Approximate values: calculated results with some random noise added.

Within approximate r2SCAN+rVV10 with HSE06 band edges, the conduction band offset (WSeTe relative to MoSSe) for a WSeTe/MoSSe heterobilayer comes to 0.79 eV.
At the approximate hybrid DFT (HSE06) level, the (+/0) thermodynamic transition level above the valence band edge for a nearest-neighbor N_{As}–Sn_{Ga} pair in gallium arsenide is 0.84 eV.
For the energy barrier for three-dimensional migration for Nᵢ migration in tetragonal zirconium dioxide (P4₂/nmc, charge state -3) (remark: With this defect the whole of the smaller supercell can distort from the tetragonal structure, and fall in r2SCAN by 1.6 eV; The lowest form's or the saddle's largest moves, in the smaller cell and then in HSE06, add up to over 0.8 Å, so HSE06's value is less sure), the approximate DFT (r2SCAN) value is about 1.73 eV.
Using approximate r2SCAN+rVV10 with HSE06 band edges, we find that the valence band offset (GeI₂ relative to Sb₂Te₃) for Sb2Te3 on GeI2 (remark: this method failed a lab check: barrier for holes) is -1.11 eV.
Checked the approximate DFT (r2SCAN) E_seg at the most stable site for Cu alloyed with Tl (T = 650 K) and got about -1.19 eV.
In approximate HSE06 + SOC, the conduction band offset (Ge relative to Zn₀.₈₇₅Mg₀.₁₂₅Se) associated with the interface of Mg₀.₁₂₅Zn₀.₈₇₅Se with Ge, pseudomorphic on Ge(110) (remark: this method failed a lab check: barrier for electrons) is about -0.06 eV.
The approximate r2SCAN+rVV10 with HSE06 band edges Schottky barrier to the valence band for tetragonal TiAlN₂(001) [rock salt (100)] deposited on hexagonal CdS(101̄0) (remark: this method failed a lab check: a barrier's change between two metals on one substrate) is about 1.78 eV.
Method: approximate r2SCAN+rVV10 with HSE06 band edges; property: conduction band offset (MoTeS relative to SnSe₂); structure: a MoTeS/SnSe₂ heterobilayer; value: about 0.08 eV.
For B for Si in plane 3 (site 2, with 2 Ge and 2 Si as neighbours) at a contact of amorphous Ti0.62(Si,Ge)0.38 on Si0.5Ge0.5, sample 1, the segregation energy relative to the bulk expected from approximate r2SCAN (VASP, unrelaxed, k points: 2) is about -0.21 eV.
For a cubic AlAs(110)/cubic Mg₂Ge(111) junction, approximate r2SCAN+rVV10 with HSE06 band edges gives the conduction band offset (AlAs relative to Mg₂Ge) as about 0.42 eV.
